Predictions of a model fitted to DFT for materials that may not exist (not first-principles results):

With ML-r2SCAN, we obtain for BaAl$_{2}$(As$_{2}$O$_{7}$)$_{2}$ (P$\bar{1}$, no. 2) an average electron effective mass of 0.5 m_e.
Calculations on Co$_{2}$OBr$_{2}$ (Fddd, no. 70) with ML-r2SCAN+U yield an average electron effective mass of 6 m_e.
Calculations on Sc5C2Cl9 (P-1) with ML-r2SCAN yield an average electron effective mass of 7 m_e.
Calculations on CaScAlSiO$_{6}$ (P2$_{1}$/c, no. 14) with ML-r2SCAN yield an average electron effective mass of 8 m_e.
Calculations on Ba$_{2}$Sr$_{2}$PuNpMn$_{2}$O$_{12}$ (Cm, no. 8) with ML-r2SCAN+U yield an average electron effective mass of 4 m_e.
With ML-r2SCAN, we obtain for RbPdRhSeS2 (P21/m) an average electron effective mass of 0.9 m_e.
Calculations on Cu8CoV7O32 (Fmm2) with ML-r2SCAN+U yield an average electron effective mass of 4 m_e.
Calculations on CaAl$_{8}$Zn$_{3}$Se$_{16}$O$_{48}$ (Pm, no. 6) with ML-r2SCAN yield an average electron effective mass of 5 m_e.
Calculations on Cs$_{2}$BeSnCl$_{8}$ (P$\bar{1}$, no. 2) with ML-r2SCAN+rVV10 yield an average electron effective mass of 1.9 m_e.
With ML-r2SCAN, we obtain for BaClF6 (P-1) an average electron effective mass of 13 m_e.
Calculations on K$_{2}$LiLuSb$_{2}$ (Ibam, no. 72) with ML-r2SCAN+rVV10 yield an average electron effective mass of 1.3 m_e.
With ML-r2SCAN, we obtain for SrAg$_{2}$CuF$_{6}$ (P2$_{1}$/c, no. 14) an average electron effective mass of 18 m_e.